Estimates for ideal, clean interfaces

## Co2MnGa(110) [Fm-3m] deposited on Ru(10-11) [P6_3/mmc]
estimated r2SCAN+rVV10 results
interface separation energy: 5.03 J m⁻²

## Fe(110) on HfSi2(101) (C49 structure)
estimated r2SCAN+rVV10 results
remark: this method has passed no lab check, and failed one on pairs that react
work of interfacial separation per unit area: 4.37 J m⁻²

## MgAu(110) [Pm-3m] deposited on TbVO4(100) [I4_1/amd]
estimated r2SCAN+rVV10 results
remark: this method failed a lab check: work of separation
interface separation energy: 0.98 J m⁻²

## Ir2P(100) [Fm-3m] deposited on La(100) [Fm-3m]
estimated r2SCAN+rVV10 results
interface separation energy: 4.53 J m⁻²

## Zr2Si(211) [I4/mcm] deposited on RuSi(100) [P2_13]
estimated r2SCAN+rVV10 results
remark: this method failed a lab check: work of separation
interface separation energy: 4.07 J m⁻²

## P63/mmc AlTi4N3(0001) on Cmcm Ta3N5(001)
estimated r2SCAN+rVV10 results
remark: this method failed a lab check: work of separation
interface separation energy: 4.83 J m⁻²

## NbIr3(110) [Pm-3m] deposited on Zr5Ge3(10-10) [P6_3/mcm]
estimated r2SCAN+rVV10 results
interface separation energy: 5.4 J m⁻²

## SrTiO3(110) [Pm-3m] deposited on DyCl3(010) [Cmcm]
estimated r2SCAN+rVV10 results
interface separation energy: 0.4 J m⁻²

## R-3m NaTmS2(0001) on R3c Ag3AsS3(11-20)
estimated r2SCAN+rVV10 results
interface separation energy: 0.76 J m⁻²

## P63/mmc Be(0001) on I-42m Ag2BaGeS4(001)
estimated r2SCAN+rVV10 results
remark: this method failed a lab check: work of separation
interface separation energy: 0.65 J m⁻²

## Fm-3m SrTe(100) on P42/mnm TiO2(100)
estimated r2SCAN+rVV10 results
interface separation energy: 0.7 J m⁻²

## C2/m CoGe(110) on Pm-3m NiAl(110)
estimated r2SCAN+rVV10 results
interface separation energy: 3.28 J m⁻²

## NiSi(011) [Pnma] deposited on C(0001) [P6_3/mmc]
estimated r2SCAN+rVV10 results
interface separation energy: 0.35 J m⁻²

## Pm-3m Ba3SnO(100) on I-4 Cu2ZnSnS4(100)
estimated r2SCAN+rVV10 results
remark: this method failed a lab check: work of separation
interface separation energy: 2.19 J m⁻²

## C49-structured TiSi2(001) covered by Cd(0001)
estimated r2SCAN+rVV10 results
remark: this method has passed no lab check, and failed one on pairs that react
work of interfacial separation per unit area: 1.29 J m⁻²

## VN(100) [Fm-3m] deposited on Pt2Te3(0001) [R-3m]
estimated r2SCAN+rVV10 results
interface separation energy: 0.72 J m⁻²

## Ca(111) [Fm-3m] deposited on Ta3AlC2(0001) [P6_3/mmc]
estimated r2SCAN+rVV10 results
interface separation energy: 2.22 J m⁻²

## tungsten carbide-structured TaN(10−10) covered by CuAu(101)
estimated r2SCAN+rVV10 results
remark: this method has passed no lab check, and failed one on pairs that react
work of interfacial separation per unit area: 1.37 J m⁻²

## NiSi2(111) [Fm-3m] deposited on BaTiO3(100) [P4mm]
estimated r2SCAN+rVV10 results
remark: this method failed a lab check: work of separation
interface separation energy: 1.34 J m⁻²

## I-42m Ag2BaGeS4(001) on P42/mnm RuIn3(001)
estimated r2SCAN+rVV10 results
interface separation energy: 1.02 J m⁻²

## R-3c Ga2O3(0001) on R-3c NaNO3(0001)
estimated r2SCAN+rVV10 results
interface separation energy: 0.54 J m⁻²

## SnO2(100) [P4_2/mnm] deposited on InGaP2(112) [P-4m2] [zincblende (110)]
estimated r2SCAN+rVV10 results
interface separation energy: 1.25 J m⁻²

## Ag3Sn(001) [Pmmn] deposited on Ti2N(110) [P4_2/mnm]
estimated r2SCAN+rVV10 results
interface separation energy: 3.24 J m⁻²

## TiSi2(010) [Fddd] deposited on ThOSe(001) [P4/nmm]
estimated r2SCAN+rVV10 results
remark: this method failed a lab check: work of separation
interface separation energy: 0.97 J m⁻²

## Na(100) [Im-3m] deposited on Ti8C5(01-12) [R-3m]
estimated r2SCAN+rVV10 results
interface separation energy: 0.85 J m⁻²

## LuNbO4(110) [C2/c] deposited on Na2HgO2(001) [I4/mmm]
estimated r2SCAN+rVV10 results
interface separation energy: 0.9 J m⁻²

## TiSi2(001) [Fddd] deposited on Co(110) [Fm-3m]
estimated r2SCAN+rVV10 results
interface separation energy: 4.26 J m⁻²

## W(100) [Im-3m] deposited on AlN(0001)A [P6_3mc]
estimated r2SCAN+rVV10 results
remark: this method failed a lab check: work of separation
interface separation energy: 4.04 J m⁻²

## HfO2(111) [Fm-3m] deposited on Ag2GeS3(100) [Cmc2_1]
estimated r2SCAN+rVV10 results
interface separation energy: 0.37 J m⁻²

## BaAg2(011) [Imma] deposited on Nb2B3(010) [Cmcm]
estimated r2SCAN+rVV10 results
interface separation energy: 1.88 J m⁻²

## Co2AlSi2(0001) [P-3m1] deposited on MgCu2(100) [Fd-3m]
estimated r2SCAN+rVV10 results
interface separation energy: 2.69 J m⁻²

## P-3m1 Co2AlSi2(0001) on C2/m Y2Si2O7(110)
estimated r2SCAN+rVV10 results
remark: this method failed a lab check: work of separation
interface separation energy: 1.08 J m⁻²